Neither calculated nor measured, every value below is a machine-learned model's estimate of what the named method would find. Some random noise has been added.

Next is the Au (111)/SnO2 (110) junction incorporating 11.6 atoms of aluminum per square nanometre (remark: not checked against measurements), where surrogate DFT-r2SCAN puts the relaxed work of separation (impurity left on the energetically preferred surface) at about 1.6 J/m2.
Method: surrogate r2SCAN+rVV10; property: relaxed separation energy per unit area; structure: the interface between Sn (100) and W-terminated WC (0001) containing carbon at 0.95 monolayer coverage (remark: this method has passed no lab check, and failed one on pairs that react); value: about 2.0 J/m2.
For the Sn (100)/Co-terminated CoSi (111) interface after the addition of 1/2 ML of magnesium (remark: not checked against measurements), we find the surrogate DFT-r2SCAN work of separation (relaxed separated slabs minus the joined interface, per unit area, with the impurity on its preferred side) to be 1.30 J/m2.
System: the TiAl (101)/polar orthorhombic hafnia-type ZrO2 (210) interface after the addition of a sheet density of 4.3e14 boron atoms per cm² (remark: this method failed a lab check: a work of adhesion's change between two substrates); functional: surrogate r2SCAN+rVV10; work of adhesion (energy per area to part the interface into relaxed surfaces, leaving the impurity where the energy is lower): 1.8 J/m2.
Estimated film-substrate work of separation (including relaxation, with the impurity remaining on the surface where it is more stable) for an overlayer of RuAl (110) on ReB2 (11-20) with chlorine at a coverage of 0.58 ML at the buried interface (remark: this method has passed no lab check, and failed one on pairs that react) (surrogate r2SCAN+rVV10): 0.8 J/m2.
If you need the relaxed work of separation (cost per unit area of detaching the film, with the impurity on the more favourable face) for Ta-terminated tungsten carbide-type TaN (0001) coated with In (101), with 4.5e14 atoms/cm² of boron at the boundary (remark: not checked against measurements), surrogate DFT-r2SCAN gives 2.9 J/m2.
As for an interface holding 12.3 chlorine atoms per square nanometre between Co (0001) and baddeleyite-type HfO2 (111) (remark: not checked against measurements), the relaxed work of separation with surrogate DFT-r2SCAN comes out at 0.4 J/m2.
For a system consisting of the Rh (111)-on-LiGaO2 (010) interface carrying 5.0e14 atoms/cm² of boron (remark: this method failed a lab check: a work of adhesion's change between two substrates), the surrogate r2SCAN+rVV10 interfacial work of separation is 3.17 J/m2.
Applied to Nb (110) on Mo2C (111) with nitrogen at 1 monolayer coverage between them (remark: this method has passed no lab check, and failed one on pairs that react), surrogate r2SCAN+rVV10 gives the work of separation (relaxed, with the impurity staying on whichever surface gives the lower energy) as 1.5 J/m2.
If surrogate r2SCAN+rVV10 is used for a layer of Y (0001) on a substrate of Ta2C (01-11) with an amount of hydrogen equivalent to 1.50 ML sandwiched between them (remark: this method has passed no lab check, and failed one on pairs that react), the resulting work of separation (relaxed separated slabs minus the joined interface, per unit area, with the impurity on its preferred side) is 2.3 J/m2.
We consider an overlayer of Ni (001) on TiN (001) with carbon impurities at 1.4e15 cm⁻² at the buried interface (remark: this method has passed no lab check, and failed one on pairs that react), for which the surrogate r2SCAN+rVV10 relaxed film-substrate work of separation is 0.6 J/m2.
The surrogate DFT-r2SCAN number for the film-substrate work of separation (including relaxation, with the impurity remaining on the surface where it is more stable) of the interface between Ga (010) and Nb2O5 (111) containing carbon impurities at 7.9e14 cm⁻² (remark: not checked against measurements) is 0.7 J/m2.
We consider Au (001) deposited over 9.2e14 atoms/cm² of chlorine on Y2SiO5 (-111) (remark: not checked against measurements), for which the surrogate DFT-r2SCAN relaxed separation energy per unit area is 0.48 J/m2.
Property: work of separation (relaxed, with the impurity staying on whichever surface gives the lower energy); system: the Ag (111)/WB (112) junction incorporating zirconium at 3/4 monolayer coverage (remark: not checked against measurements); surrogate DFT-r2SCAN value: about 2.3 J/m2.
With surrogate r2SCAN+rVV10, the relaxed adhesion energy (work per area to split the interface, minimized over which surface keeps the impurity) for an interface holding oxygen at a coverage of 0.43 ML between Sb (0001) and Mo-terminated SrMoO3 (001) (remark: this method has passed no lab check, and failed one on pairs that react) is 0.8 J/m2.
Surrogate r2SCAN+rVV10 | Al (001) on MoSi2 (001) with 4.3 nitrogen atoms per square nanometre trapped beneath the film (remark: this method has passed no lab check, and failed one on pairs that react) | relaxed interfacial work of separation | 2.5 J/m2
